Values estimated by a neural network for known or invented materials (not calculations):

Within ML-r²SCAN+U, Sr<sub>3</sub>FeWO<sub>7</sub> in P4/nmm (remark: without LO-TO splitting) is found to have a top optical phonon of 818 cm-1.
Within ML-HSE06 + SOC, the Zn<sub>x</sub>Cd<sub>1−x</sub>Se (x = 0.625)–Cd<sub>x</sub>Mg<sub>1−x</sub>S (x = 0.5625) heterointerface, (001) orientation, at the in-plane lattice constant of GaAs (remark: this method failed a lab check) is found to have a hole barrier from the first layer into the second of 1.05 eV.
the Zr impurity in Ir at T = 700 K was studied in ML-r2SCAN, where its free energy of segregation to grain boundaries equals -0.75 eV.
Within ML-HSE06, the (010) face of yttrium sesquioxide in Pna2<sub>1</sub> (from the bulk band edges) is found to have an ionization energy of 6.31 eV.
Within ML-r²SCAN+rVV10, Ba(110) in contact with NbN(110) (remark: this method failed a lab check) is found to have a work of separation of 2.07 J/m².
amorphous Si83Al10B7 oxynitride with 78% N was studied in ML-r²SCAN+rVV10 (remark: a learned potential made the glass), where its Young's modulus equals 217 GPa.
Within ML-r2SCAN, NiInF6 in P-1 (at 300 K) is found to have an isotopically pure lattice thermal conductivity of 5.4 W/(m K).
Within ML-r2SCAN, the (121) face of ErSI in Pmmn (remark: 4f levels left out) is found to have an ionization energy of 6.48 eV.
V<sub>O</sub> migration in burnt lime in Fm-3m (ion charge: -2, path: the easiest) was studied in ML-HSE06 on a learned potential's paths, where its migration barrier equals 1.95 eV.
Within ML-r²SCAN+U, YAl<sub>7</sub>Cr<sub>8</sub>Tm<sub>8</sub>O<sub>48</sub> in Cmm2 is found to have a bulk modulus of 167 GPa.
melt-quenched amorphous Sc-doped TeO<sub>2</sub> (17 cation % Sc) was studied in ML-r²SCAN+rVV10 (remark: a learned potential made the glass), where its formation energy equals -1.47 eV/atom.
PtSb on amorphous HfO2 was studied in ML-r2SCAN (remark: a learned potential made the glass; this method failed a lab check), where its effective work function equals 4.76 eV.